Ba₂HfMg₃Sn₄ (No. 115) by ML-r2SCAN => reflectance (633 nm) 47.2 %
Ca₄ZrSc₇As₁₂ (No. 164) by ML-r²SCAN+rVV10 => reflectance (633 nm) 36.6 %
ZrIr₂Al₂ (No. 129) by ML-r2SCAN => reflectance (633 nm) 53.4 %
Ba₃Mg₆Ni₅As₆Pd₉ (No. 107) by ML-r2SCAN => reflectance (633 nm) 49.3 %